Estimates, from a fitted model

In LaScS3 the ML-estimated low-frequency dielectric constant is 19.8 at room temperature.

In tin tetrachloride (SnCl4) the ML-estimated low-frequency dielectric constant is 3.55 at room temperature.

In Sr3MnO4 (C2/c) the ML-estimated low-frequency dielectric constant is 19.5 at room temperature.

In CoIrSO6 the ML-estimated low-frequency dielectric constant is 6.6 at room temperature.